None of the values below was calculated or measured; each is a machine-learned estimate of what the named method would yield. Some random noise has been added.

For the interfacial work of separation (both surfaces relaxed, impurity retained by the one that binds it more strongly) of the Au (111)-on-WO₃ (001) interface carrying Al impurities at 5.5e14 cm⁻² (remark: this method failed a lab check: a work of adhesion's change between two substrates), surrogate r2SCAN+rVV10 yields about 1.41 J m-2.
The short answer is that the surrogate r2SCAN+rVV10 work of separation after relaxation for Sr-terminated SrHfO₃ (010) covered first with 12.0 O atoms per square nanometre and then with Mo (110) (remark: this method failed a lab check: a work of adhesion's change between two substrates) is about 1.16 J m-2.
Estimated interfacial work of separation (both surfaces relaxed, impurity retained by the one that binds it more strongly) for Ni (111) bonded to corundum-structured Al₂O₃ (11-20) with H at an areal density of 7.0 nm^-2 in between (remark: not checked against measurements) (surrogate DFT-r2SCAN): 0.69 J m-2.
For the relaxed interfacial work of separation for Ti (0001) on CaF₂ (111) with 1.1e15 Mg atoms per square centimetre between them (remark: not checked against measurements), the surrogate DFT-r2SCAN value is 0.6 J m-2.
If you need the relaxed adhesion energy (work per area to split the interface, minimized over which surface keeps the impurity) for Cu (111) on LiF (110) with an amount of B equivalent to 0.40 ML trapped beneath the film (remark: not checked against measurements), surrogate DFT-r2SCAN gives about 0.6 J m-2.
With exchange and correlation described by surrogate r2SCAN+rVV10, the separation energy per unit area (after relaxation, impurity kept on the side that minimizes the energy) for Ag (001) on baddeleyite-structured ZrO₂ (-111) with B at 1 monolayer coverage trapped beneath the film (remark: this method failed a lab check: a work of adhesion's change between two substrates) is 1.38 J m-2.
Surrogate r2SCAN+rVV10 film-substrate work of separation (including relaxation, with the impurity remaining on the surface where it is more stable) for an overlayer of Bi (0001) on YVO₄ (100) with a sheet density of 1.2e15 F atoms per cm² at the buried interface (remark: this method failed a lab check: a work of adhesion's change between two substrates): 0.79 J m-2.
The surrogate DFT-r2SCAN relaxed interfacial work of separation for the Sr (001)/Ti-terminated TiB₂ (0001) interface with 9.9e14 atoms/cm² of H (remark: not checked against measurements) is 1.2 J m-2.
The table lists the surrogate DFT-r2SCAN relaxed separation work for the Ir (001)/baddeleyite-structured ZrO₂ (-111) junction incorporating S impurities at 7.9e14 cm⁻² (remark: not checked against measurements) as about 0.1 J m-2.
Next is the Ir (111)/B-terminated TiB₂ (0001) boundary decorated with F at 0.78 monolayer coverage (remark: not checked against measurements), where surrogate DFT-r2SCAN puts the work of separation (relaxed separated slabs minus the joined interface, per unit area, with the impurity on its preferred side) at 0.60 J m-2.
For Nb (110) bonded to MgTiO₃ (10-14) with 0.56 ML of N in between (remark: not checked against measurements), the interfacial work of separation at the surrogate DFT-r2SCAN level of theory is about 1.4 J m-2.
For reference, the surrogate DFT-r2SCAN relaxed work of separation (impurity left on the energetically preferred surface) for the CuAu (101)-on-WO₂ (100) interface carrying Si at 0.65 monolayer coverage (remark: not checked against measurements) is about 1.5 J m-2.
